Estimates, from a fitted model

# ML-estimated band gap [electron-volts]; ML-estimated Debye temperature [K]; ML-estimated hardness [GPa]
Li₀.₃K₀.₇YbW₂O₈ (space group P2/c) = 4.1 360 6.9
Cu₀.₁Ag₀.₉InTe₂ = 1.0 160 1.27
CuBiHgS₃ = 1.0 180 1.25
As2CO7 = 5.0 400 4.78
Na₂CdGe₁.₉Si₀.₁S₆ = 2.8 230 1.95
Cs₃CN₂ = 2.7 120 1.11
CsAsPbS₄ = 2.0 150 0.78
IrGe₃Sb₃ = 0.42 300 6.5
Sr₂H₆Au = 2.1 280 2.30
La₃Te(BrO₂)₃ (space group P6₃/m) = 3.8 280 2.92
WSe₁.₉₆S₀.₀₀₀₈Te₀.₀₁₉₂ = 1.6 230 4.03
Mg₂RbAlBr₂O₃ = 6.5 280 3.06
Ba₁.₅₈₆₁Ca₀.₁₃₇₉H₂.₄₄₇Cl = 3.4 250 1.94
V₀.₀₄Ti₀.₉₆O₂ = 3.1 720 8.0
Na₇Mn₀.₁Co₁.₉O₆ = 0.66 360 3.24
BaCsSbSe₃ = 1.9 140 1.04
Sr5Fe2Si6Sn2O23 = 3.2 470 6.3
PrMoN₃ = 1.2 430 8.9
Ca2Hf3ZrIn2O13 = 4.7 470 10.3
KAlSe₃O₈ (space group R3̄) = 5.0 320 3.68
Ba₂CaAg₂Se₂O₂ = 2.0 240 2.52
Zn₀.₂Mg₀.₈CrO₄ = 2.4 490 6.0
MoSr₂O₅ (space group C2/m) = 3.6 360 4.38
Sr₂SiO₂S₂ = 4.4 330 3.78
Cs₂KErCl₆ = 6.9 170 0.58
ZnO₀.₉₅N₀.₀₅ = 3.1 420 4.60
KLi2Zn3As2P = 1.5 330 4.47
Tm2Zr2O7 = 4.8 510 12.8
Ca₃Tl₂(ClO₂)₂ = 2.9 260 2.10
Cd₁₂Ti₁₇(B₄O₂₉)₂ = 3.5 470 7.8
Cd₄SnSe₆ = 1.5 180 1.58
Rb₂Li₀.₁Cu₀.₉VSe₄ = 1.4 160 1.31